Machine-learning estimates, not calculations

ruthenium (0001)–magnesium aluminate (001) interface / ML-estimated r²SCAN+rVV10 (remark: this method failed a lab check: a work of adhesion's change between two substrates) / work of separation (WoS) 1.02 J m⁻²
α-Li$_2$O (111) with a hexagonal LaCu$_2$ (10$\bar{1}$0) overlayer / ML-estimated r²SCAN+rVV10 (remark: this method failed a lab check: work of separation) / work of interfacial separation 0.75 J m⁻²
H-phase Ti$_2$AlN (0001) with a cubic lanthanum (100) overlayer / ML-estimated r²SCAN+rVV10 / work of interfacial separation 2.65 J m⁻²
orthorhombic scandium digermanide (010) with a rhombohedral nickel(II) sulfide (02$\bar{2}$1) overlayer / ML-estimated r²SCAN+rVV10 / work of interfacial separation 2.33 J m⁻²
cubic zinc telluride (110) with a CsCl-type TiRe (110) overlayer / ML-estimated r²SCAN+rVV10 (remark: this method failed a lab check: work of separation) / work of interfacial separation 2.25 J m⁻²
orthorhombic potassium cuprate(III) (010) with a matlockite-type barium hydride chloride (001) overlayer / ML-estimated r²SCAN+rVV10 / work of interfacial separation 0.17 J m⁻²
I4/mmm NbGa3(112) on R-3m LiPb(11-20) / ML-estimated r²SCAN+rVV10 / work of interfacial separation 1.53 J m⁻²
Fm-3m Rh(111) on Fm-3m Rb2O(111) / ML-estimated r²SCAN+rVV10 (remark: this method failed a lab check: work of separation) / work of interfacial separation 0.72 J m⁻²
Fd-3m YPt2(110) on P-421c Pd4Se(001) / ML-estimated r²SCAN+rVV10 / work of interfacial separation 3.45 J m⁻²
cubic Mo$_3$Ge (100) with a cubic V$_3$Sb (111) overlayer / ML-estimated r²SCAN+rVV10 / work of interfacial separation 4.77 J m⁻²
cubic strontium zirconate (100) with a tetragonal trinickel phosphide (110) overlayer / ML-estimated r²SCAN+rVV10 (remark: this method failed a lab check: work of separation) / work of interfacial separation 1.51 J m⁻²
F-43m YNiSb(100) on F-43m CdTe(110) / ML-estimated r²SCAN+rVV10 / work of interfacial separation 1.04 J m⁻²
silver (111)–potassium tantalate (110) interface / ML-estimated r²SCAN+rVV10 (remark: this method failed a lab check: a work of adhesion's change between two substrates) / work of separation (WoS) 0.63 J m⁻²
Cu(111) on Zr-ended Zr2SnC(0001) (211 MAX structure) / ML-estimated r²SCAN+rVV10 (remark: this method has passed no lab check, and failed one on pairs that react) / work of separation (WoS) 3.77 J m⁻²
cubic yttrium hexaboride (110) with a hexagonal molybdenum phosphide (0001) overlayer / ML-estimated r²SCAN+rVV10 / work of interfacial separation 4.45 J m⁻²
body-centered cubic potassium (110) with a tetragonal Zr$_5$Te$_4$ (110) overlayer / ML-estimated r²SCAN+rVV10 / work of interfacial separation 0.51 J m⁻²
cubic ruthenium aluminide (110) with a hexagonal strontium (10$\bar{1}$0) overlayer / ML-estimated r²SCAN+rVV10 / work of interfacial separation 2.2 J m⁻²
Cr(110) on W5Si3(101) (W5Si3 structure) / ML-estimated r²SCAN+rVV10 (remark: this method has passed no lab check, and failed one on pairs that react) / work of separation (WoS) 3.96 J m⁻²
cubic Ta$_3$Al$_2$C (100) with a cubic trimolybdenum silicide (110) overlayer / ML-estimated r²SCAN+rVV10 / work of interfacial separation 5.22 J m⁻²
body-centered cubic tungsten (110) with a tantalum nitride (11$\bar{2}$0) (P$\bar{6}$m2) overlayer / ML-estimated r²SCAN+rVV10 / work of interfacial separation 4.48 J m⁻²
cubic boron phosphide (110) with a titanium dioxide (110) (P4$_2$/mnm) overlayer / ML-estimated r²SCAN+rVV10 / work of interfacial separation 0.88 J m⁻²
monoclinic titanium trisulfide (10$\bar{1}$) with a CaF2-type nickel disilicide (110) overlayer / ML-estimated r²SCAN+rVV10 (remark: this method failed a lab check: work of separation) / work of interfacial separation 1.01 J m⁻²
α-CaF$_2$ (111) with a tetragonal molybdenum disilicide (001) overlayer / ML-estimated r²SCAN+rVV10 (remark: this method failed a lab check: work of separation) / work of interfacial separation 0.53 J m⁻²
Pnma CsPbBr3(010) on Pna21 MgGeN2(010) / ML-estimated r²SCAN+rVV10 / work of interfacial separation 0.67 J m⁻²